{"formula": "Pd5GaP", "sg": "P4/mmm", "xc": "ML-r2SCAN", "ħω of the lowest plasmon [eV]": 16.7}
{"formula": "Rh2HfGa", "sg": "I4/mmm, #139", "xc": "ML-r2SCAN", "ħω of the lowest plasmon [eV]": 15.5}
{"formula": "Th2CuPd3Ga4", "sg": "P-4m2, #115", "xc": "ML-r2SCAN", "ħω of the lowest plasmon [eV]": 13.4}
{"formula": "VMoRu", "sg": "P4/nmm, #129", "xc": "ML-r2SCAN", "ħω of the lowest plasmon [eV]": 10.6}
{"formula": "ordered Ca0.2Ba0.8Pt", "sg": "P4/mmm, #123", "xc": "ML-r2SCAN", "ħω of the lowest plasmon [eV]": 9.0}
{"formula": "BaCoIrGe2", "sg": "I-4m2, #119", "xc": "ML-r2SCAN", "ħω of the lowest plasmon [eV]": 12.5}
{"formula": "AcAu4Pt4", "sg": "Pbcm, #57", "xc": "ML-r2SCAN", "ħω of the lowest plasmon [eV]": 15.4}
{"formula": "Zr2CrNiIr2Al2", "sg": "P-4m2, #115", "xc": "ML-r2SCAN", "ħω of the lowest plasmon [eV]": 17.7}
{"formula": "NbZn2Si2RuPt3", "sg": "P4/mmm, #123", "xc": "ML-r2SCAN", "ħω of the lowest plasmon [eV]": 19.4}
{"formula": "Sc5AlCoNiIr", "sg": "P-3m1, #164", "xc": "ML-r2SCAN", "ħω of the lowest plasmon [eV]": 13.7}
{"formula": "Ca2Zr17", "sg": "R-3m, #166", "xc": "ML-r2SCAN", "ħω of the lowest plasmon [eV]": 13.6}
{"formula": "Sc2ZnGe2", "sg": "P4/mbm", "xc": "ML-r2SCAN", "ħω of the lowest plasmon [eV]": 15.8}
{"formula": "TiNb5Ru10Si4", "sg": "P4/m, #83", "xc": "ML-r2SCAN", "ħω of the lowest plasmon [eV]": 21.0}
{"formula": "La3Ir2Sn9", "sg": "Immm", "xc": "ML-r2SCAN", "ħω of the lowest plasmon [eV]": 13.5}
{"formula": "La3Cu2Zn9", "sg": "Immm, #71", "xc": "ML-r2SCAN", "ħω of the lowest plasmon [eV]": 12.6}
{"formula": "Y3Ce4As4O2", "sg": "I4/mmm", "xc": "ML-r2SCAN", "ħω of the lowest plasmon [eV]": 14.0}